Within ML-DFT-HSE06, Mg on Y's site in Y7Ga8SbP14 (R3m) (remark: further charges may be stable) is found to have a (0/1-) level relative to the valence band maximum of 0.06 eV.
Va_Mg in rhombohedral Mg2O2 (R-3m) was studied in ML-r2SCAN with HSE06 band edges (remark: further charges may be stable), where its (0/1-) level relative to the valence band maximum equals 1.03 eV.